Estimated by a model fitted to DFT

[ML-r2SCAN] SiC, I_Si-V_Si pair in the -1 charge state, 3C: activation energy for migration = 4.47 eV